amorphous Si₀.₇₇Al₀.₁P₀.₀₇Mg₀.₀₆O₀.₅₇₅N₀.₉
functional: ML-r²SCAN with HSE06's shift
remark: a learned potential made the glass; this method failed a lab check
predicted Tauc-plot optical bandgap: 5.0 eV

amorphous Si₂₉Te₇₁
functional: ML-r²SCAN with HSE06's shift
remark: a learned potential made the glass; this method failed a lab check
predicted Tauc-plot optical bandgap: 1.1 eV

amorphous (ZrO₂)₀.₅₆₃(Al₂O₃)₀.₁₄₉(SiO₂)₀.₂₈₇
functional: ML-r²SCAN with HSE06's shift
remark: a learned potential made the glass; this method failed a lab check
predicted Tauc-plot optical bandgap: 5.4 eV

Os(0001)/SiO₂(0001) (quartz structure)
functional: ML-r²SCAN+rVV10
remark: this method failed a lab check
interfacial work of separation: 0.3 J/m2

SrCu₂Si₂(100) slab [I4/mmm]
functional: ML-DFT (r2SCAN)
workfunction: 3.7 eV

K₃La₄As₃O₁₅ [P-1]
functional: ML-r²SCAN+rVV10
average LTC at 300 K excluding isotope scattering, from r2SCAN Boltzmann transport calculations: 1.4 W/mK

amorphous (SiO₂)₀.₆₉₃(K₂O)₀.₂₃₅(B₂O₃)₀.₀₇₂
functional: ML-r²SCAN+rVV10
remark: a learned potential made the glass
density (d): 2.2 g cm⁻³

ErZnBiC2O7 [C2], (20-1) surface, from the bulk band edges
functional: ML-hybrid DFT (HSE06)
remark: 4f levels left out
E_vac − E_VBM: 7.2 eV

SrMgZrPoS₅ [Pm], S-site vacancy, in the growth that favours it most
functional: ML-r²SCAN+rVV10 with HSE06 band edges
remark: further charges may be stable
defect formation enthalpy with the Fermi energy at midgap: 1.3 eV

Ag₂GaBTe₄ [I-4]
functional: ML-hybrid DFT (HSE06)
predicted band gap: 1.6 eV

amorphous (SiO₂)₀.₇₈(B₂O₃)₀.₁₁(Al₂O₃)₀.₁₁
functional: ML-r²SCAN+rVV10
remark: a learned potential made the glass
Young's modulus E: 62 GPa

YSi(001) grown on Ti₂AlN(0001)
functional: ML-r²SCAN+rVV10
remark: this method failed a lab check
interfacial work of separation: 3.0 J/m2

Sr2MgNi2 [R-3m]
functional: ML-r²SCAN+rVV10
formation enthalpy: 0.0 eV/atom

amorphous (Al₂O₃)₀.₂₀₉(SiO₂)₀.₄₀₅(SrO)₀.₂₈₈(Y₂O₃)₀.₀₉₈
functional: ML-hybrid DFT (HSE06)
remark: a learned potential made the glass
predicted E_gap (incl. tail states): 5.4 eV

WSSe [P-3m1], (0001) surface
functional: ML-r²SCAN+rVV10
E_vac − E_VBM: 5.4 eV

amorphous SiO2/HfO2 with an oxide layer of 50% Tm and 50% La
functional: ML-DFT (r2SCAN)
remark: a learned potential made the glass; this method failed a lab check; the HfO2 is largely crystalline
ΔV_T: -0.46 V

CaZn₇In₂P₁₂ [R3m]
functional: ML-DFT (r2SCAN)
remark: without LO-TO splitting
ω_max(Γ): 449 1/cm

Li₆MnBr₈ [Fm-3m]
functional: ML-hybrid DFT (HSE06)
predicted band gap: 4.9 eV

Na6HgIrO7 [P21/m], (10-2) surface
functional: ML-r²SCAN+D4
E_vac − E_VBM: 3.7 eV

Au(001)/LaScO₃(010) (orthorhombic perovskite structure)
functional: ML-r²SCAN+rVV10
remark: this method failed a lab check
interfacial work of separation: 1.1 J/m2

MgSi₂Ag₂TeSe₅ [Cm], Ag diffusion via vacancies, ion charge: 1, path: the easiest
functional: ML-r²SCAN on a learned potential's paths
E_mig: 0.4 eV

interface of InGaAs (In content 25%) with In₀.₃₇₅Al₀.₅Ga₀.₁₂₅As, pseudomorphic on GaAs(110)
functional: ML-HSE06+SOC
remark: this method failed a lab check
CBO (In₀.₃₇₅Al₀.₅Ga₀.₁₂₅As − In₀.₂₅Ga₀.₇₅As): 0.3 eV

PdCoO₂ contact to ZnO(10-10)
functional: ML-DFT (r2SCAN)
interface energy per unit area: 0.1 J/m2

LaNi2RhAs [P4/nmm], (100) surface
functional: ML-RPBE
adsorption energy of atomic hydrogen at the GGA-RPBE level: -0.7 eV